{"formula": "a-Ge₀.₁₂As₀.₂Se₀.₄₆S₀.₂₂", "xc": "ML-r2SCAN+D3", "remark": "a learned potential made the glass", "per-atom formation energy [eV atom⁻¹]": -0.09}
{"formula": "amorphous silicon magnesium oxynitride (Mg/(Si+Mg) = 0.42, N/(N+O) = 0.29)", "xc": "ML-DFT-r2SCAN", "remark": "a learned potential made the glass", "per-atom formation energy [eV atom⁻¹]": -2.34}